amorphous Al0.53Si0.26Ge0.21Ox by ML-r2SCAN (remark: a learned potential made the glass) -> formation energy -2.83 eV per atom
amorphous silicon magnesium oxynitride (Si0.8Mg0.2O1.447N0.236) by ML-r2SCAN (remark: a learned potential made the glass) -> formation energy -2.60 eV per atom
amorphous silicon yttrium oxynitride (Si0.52Y0.48O1.112N0.432) by ML-r2SCAN (remark: a learned potential made the glass) -> formation energy -2.80 eV per atom
amorphous S0.43Se0.33Si0.13Sb0.11 by ML-r2SCAN+D3 (remark: a learned potential made the glass) -> formation energy -0.24 eV per atom
amorphous As0.39Se0.31Te0.22Ge0.08 by ML-r2SCAN+D3 (remark: a learned potential made the glass) -> formation energy 0.02 eV per atom
amorphous As67Te33 by ML-r2SCAN+D3 (remark: a learned potential made the glass) -> formation energy 0.12 eV per atom
amorphous silicon titanium yttrium oxynitride (Si0.72Ti0.24Y0.04O1.011N0.646) by ML-r2SCAN (remark: a learned potential made the glass) -> formation energy -2.18 eV per atom
amorphous Al0.67Sr0.19Y0.14Ox by ML-r2SCAN (remark: a learned potential made the glass) -> formation energy -3.26 eV per atom
amorphous Sb30As9Ge14Se47 by ML-r2SCAN+D3 (remark: a learned potential made the glass) -> formation energy -0.10 eV per atom
amorphous Se0.51S0.27Ga0.13Si0.09 by ML-r2SCAN+D3 (remark: a learned potential made the glass) -> formation energy -0.30 eV per atom
amorphous Mg0.52Si0.35Hf0.08Sr0.05Ox by ML-r2SCAN (remark: a learned potential made the glass) -> formation energy -3.00 eV per atom
amorphous Te0.39Se0.31Sb0.2As0.1 by ML-r2SCAN+D3 (remark: a learned potential made the glass) -> formation energy -0.01 eV per atom
amorphous silicon tantalum aluminum oxynitride (Si0.73Ta0.15Al0.12O1.392N0.416) by ML-r2SCAN (remark: a learned potential made the glass) -> formation energy -2.41 eV per atom
amorphous Al53Sc47 oxide by ML-r2SCAN (remark: a learned potential made the glass) -> formation energy -3.35 eV per atom
amorphous Al81Sb19 oxide by ML-r2SCAN (remark: a learned potential made the glass) -> formation energy -2.81 eV per atom
amorphous Si68Al32 oxynitride with 18% N by ML-r2SCAN (remark: a learned potential made the glass) -> formation energy -2.57 eV per atom
amorphous S0.88Ge0.12 by ML-r2SCAN+D3 (remark: a learned potential made the glass) -> formation energy -0.06 eV per atom
amorphous Ti0.83Y0.09Si0.08Ox by ML-r2SCAN (remark: a learned potential made the glass) -> formation energy -2.85 eV per atom
amorphous lanthanum silicon oxynitride (La0.56Si0.44O0.878N0.561) by ML-r2SCAN (remark: a learned potential made the glass) -> formation energy -2.60 eV per atom
amorphous silicon magnesium oxynitride (Si0.93Mg0.07O1.681N0.166) by ML-r2SCAN (remark: a learned potential made the glass) -> formation energy -2.70 eV per atom
amorphous As0.56Se0.44 by ML-r2SCAN+D3 (remark: a learned potential made the glass) -> formation energy 0.02 eV per atom
amorphous silicon aluminum yttrium oxynitride (Si0.73Al0.19Y0.08O1.524N0.228) by ML-r2SCAN (remark: a learned potential made the glass) -> formation energy -2.73 eV per atom
amorphous As oxynitride with 32% N by ML-r2SCAN (remark: a learned potential made the glass) -> formation energy -1.26 eV per atom
amorphous silicon magnesium yttrium oxynitride (Si0.71Mg0.17Y0.12O0.979N0.527) by ML-r2SCAN (remark: a learned potential made the glass) -> formation energy -2.31 eV per atom